Surrogate-model predictions for possibly hypothetical materials.

Calculations on Sr2Sn3S8 (R-3m) with ML-r2SCAN+rVV10 yield an estimated lowest direct bandgap of 1.54 eV.

With ML-HSE06, we obtain for NaTlIn2Se4 (R-3m) an estimated lowest direct bandgap of 1.34 eV.

Calculations on RbLiInF5 (P2_1/c) with ML-HSE06 yield an estimated lowest direct bandgap of 7.17 eV.

Calculations on P16H16O14U (P-1) with ML-HSE06 yield an estimated lowest direct bandgap of 2.59 eV.

Calculations on Ta4InS5Cl3 (R-3c) with ML-r2SCAN+rVV10 yield an estimated lowest direct bandgap of 0.61 eV.

Calculations on Cs12CaHg11Sb12Te36 (Cm) with ML-HSE06 yield an estimated lowest direct bandgap of 1.32 eV.

Calculations on AgZnGaS3 (C222_1) with ML-r²SCAN yield an estimated lowest direct bandgap of 1.80 eV.

Calculations on Sn10Te2H3O4F7 (Cm) with ML-r2SCAN+rVV10 yield an estimated lowest direct bandgap of 1.97 eV.

Calculations on KGdHfO4 (P-421m) with ML-r²SCAN yield an estimated lowest direct bandgap of 4.13 eV.

Calculations on Cs2Ta7TlSnO22 (Cmce) with ML-HSE06 yield an estimated lowest direct bandgap of 3.97 eV.

With ML-r²SCAN, we obtain for KLiCeO3 (P2_1/m) an estimated lowest direct bandgap of 2.54 eV.

Calculations on LaYGa2O6 (P31m) with ML-HSE06 yield an estimated lowest direct bandgap of 5.20 eV.

With ML-HSE06, we obtain for Sr12V7GeBO34 (P1) an estimated lowest direct bandgap of 4.37 eV.

Calculations on AcAl15Cu5O31 (Pm) with ML-HSE06 yield an estimated lowest direct bandgap of 1.59 eV.

Calculations on LuGaS2 (R-3m) with ML-HSE06+D3 yield an estimated lowest direct bandgap of 2.79 eV.

With ML-HSE06, we obtain for Ba3Ca3Sn2P6 (Pbam) an estimated lowest direct bandgap of 1.13 eV.

With ML-r2SCAN+U, we obtain for TlInPbBr6 (P-31c) an estimated lowest direct bandgap of 2.77 eV.

With ML-HSE06, we obtain for TiI2Br2O12 (I4122) an estimated lowest direct bandgap of 3.90 eV.

With ML-HSE06, we obtain for K2Sn2Se5 (Cmcm) an estimated lowest direct bandgap of 1.98 eV.

With ML-r2SCAN+U, we obtain for SmBiAl2W2O12 (P2_1) (remark: 4f levels left out) an estimated lowest direct bandgap of 3.23 eV.

Calculations on BaDyCuSe3 (Cmcm) with ML-HSE06 (remark: 4f levels left out) yield an estimated lowest direct bandgap of 2.15 eV.

Calculations on La3Ga3Sb2O12 (Ia-3d) with ML-r²SCAN yield an estimated lowest direct bandgap of 2.36 eV.

With ML-r2SCAN+rVV10, we obtain for Rb3Ta2Cu4Br13 (Pn-3) an estimated lowest direct bandgap of 1.22 eV.

With ML-r²SCAN, we obtain for La2WO6 (I4_1/acd) an estimated lowest direct bandgap of 3.66 eV.

Calculations on K2SrMn2O4 (C2/m) with ML-HSE06 yield an estimated lowest direct bandgap of 2.71 eV.

Calculations on CsYH4 (P-42c) with ML-HSE06 yield an estimated lowest direct bandgap of 3.56 eV.

Calculations on MoBi2O6 (C2/m) with ML-HSE06 yield an estimated lowest direct bandgap of 2.79 eV.

With ML-HSE06, we obtain for Ba8O5(PO4)2 (C2/m) an estimated lowest direct bandgap of 4.33 eV.

Calculations on ordered Li3Ba0.5Ca1.5AsN4 (P-3m1) with ML-r²SCAN yield an estimated lowest direct bandgap of 2.16 eV.

With ML-HSE06, we obtain for Mg3MnO4 (P-6m2) an estimated lowest direct bandgap of 3.60 eV.

Calculations on AcBiO3 (C2/m) with ML-HSE06 yield an estimated lowest direct bandgap of 3.74 eV.

Calculations on Sn3Te2S (Pnma) with ML-r2SCAN+rVV10 yield an estimated lowest direct bandgap of 0.60 eV.